# Properties predicted by machine learning for real and hypothetical materials

According to ML-r²SCAN+rVV10 with HSE06 band edges, Ir(111) on zircon-structured HfSiO4(100) has an electron barrier of 3.27 eV.

At the ML-r²SCAN+rVV10 with HSE06 band edges level, Bi(0001) on SiO2(100) (rutile type) shows an electron barrier of 2.01 eV.

According to ML-r²SCAN+rVV10 with HSE06 band edges, Sn(100) on Sr-ended orthorhombic perovskite-structured SrHfO3(010) has an electron barrier of 2.17 eV.

At the ML-r²SCAN+rVV10 with HSE06 band edges level, Pd(111) on SiC(110) (zinc blende type) shows an electron barrier of 0.89 eV.

According to ML-r²SCAN+rVV10 with HSE06 band edges, CoAl(110) on scheelite-structured BaWO4(001) has an electron barrier of 1.90 eV.

At the ML-r²SCAN+rVV10 with HSE06 band edges level, Fe(110) on rutile-structured SnO2(110) shows an electron barrier of -0.28 eV.

At the ML-r²SCAN+rVV10 with HSE06 band edges level, Bi(0001) on rhombohedral trifluoride-structured AlF3(01−12) shows an electron barrier of 1.71 eV.

At the ML-r²SCAN+rVV10 with HSE06 band edges level, Au(001) on wurtzite-structured AlN(10−10) shows an electron barrier of 3.43 eV.

According to ML-r²SCAN+rVV10 with HSE06 band edges, Cr(110) on KCl(001) (rock salt structure) has an electron barrier of 1.82 eV.

According to ML-r²SCAN+rVV10 with HSE06 band edges, Co(0001) on orthorhombic perovskite-structured NaTaO3(010) has an electron barrier of 0.40 eV.

At the ML-r²SCAN+rVV10 with HSE06 band edges level, Fe(110) on Sr-ended SrHfO3(010) (orthorhombic perovskite structure) shows an electron barrier of 1.94 eV.

According to ML-r²SCAN+rVV10 with HSE06 band edges, Mg(0001) on matlockite-structured LaOCl(001) has an electron barrier of 1.26 eV.

According to ML-r²SCAN+rVV10 with HSE06 band edges, CuPd(110) on scheelite-structured BaWO4(101) has an electron barrier of 2.89 eV.

According to ML-r²SCAN+rVV10 with HSE06 band edges, Pt3Sn(111) on andalusite-structured Al2SiO5(101) has an electron barrier of 3.42 eV.

At the ML-r²SCAN+rVV10 with HSE06 band edges level, In(101) on trigonal boria-structured B2O3(01−11) shows an electron barrier of 2.67 eV.

According to ML-r²SCAN+rVV10 with HSE06 band edges, CoAl(110) on SrF2(110) (fluorite structure) has an electron barrier of 3.42 eV.

At the ML-r²SCAN+rVV10 with HSE06 band edges level, Na(110) on fluorite-structured CdF2(111) shows an electron barrier of -0.21 eV.

At the ML-r²SCAN+rVV10 with HSE06 band edges level, CuPd(110) on orthorhombic perovskite-structured CaTiO3(001) shows an electron barrier of 0.56 eV.

At the ML-r²SCAN+rVV10 with HSE06 band edges level, Cd(0001) on pseudobrookite-structured Ta3N5(011) shows an electron barrier of -0.03 eV.

According to ML-r²SCAN+rVV10 with HSE06 band edges, Ru(0001) on rock salt-structured BaO(110) has an electron barrier of 0.76 eV.

According to ML-r²SCAN+rVV10 with HSE06 band edges, Ni(111) on fluorite-structured PbF2(111) has an electron barrier of 2.38 eV.

At the ML-r²SCAN+rVV10 with HSE06 band edges level, Pt3Sn(111) on K2NiF4-structured Sr2TiO4(001) shows an electron barrier of 1.11 eV.

At the ML-r²SCAN+rVV10 with HSE06 band edges level, Nb(110) on cubic perovskite-structured KMgF3(110) shows an electron barrier of 2.80 eV.

At the ML-r²SCAN+rVV10 with HSE06 band edges level, AgMg(110) on GeO2(101) (rutile type) shows an electron barrier of 0.41 eV.

At the ML-r²SCAN+rVV10 with HSE06 band edges level, Cu3Au(111) on spinel-structured MgGa2O4(001) shows an electron barrier of 1.78 eV.

At the ML-r²SCAN+rVV10 with HSE06 band edges level, Ti(0001) on Si2N2O(110) (sinoite structure) shows an electron barrier of 3.30 eV.

At the ML-r²SCAN+rVV10 with HSE06 band edges level, Ag(001) on La2SiO5(−101) (X1 oxyorthosilicate structure) shows an electron barrier of 2.81 eV.

At the ML-r²SCAN+rVV10 with HSE06 band edges level, NiAl(110) on zircon-structured ZrSiO4(100) shows an electron barrier of 1.85 eV.

According to ML-r²SCAN+rVV10 with HSE06 band edges, Os(0001) on cubic perovskite-structured KMgF3(110) has an electron barrier of 3.74 eV.

According to ML-r²SCAN+rVV10 with HSE06 band edges, Au(111) on thortveitite-structured Y2Si2O7(110) has an electron barrier of 3.41 eV.

At the ML-r²SCAN+rVV10 with HSE06 band edges level, CuZn(110) on rock salt-structured KBr(001) shows an electron barrier of 2.96 eV.

According to ML-r²SCAN+rVV10 with HSE06 band edges, Cd(0001) on Mg-ended cubic perovskite-structured KMgF3(001) has an electron barrier of 4.33 eV.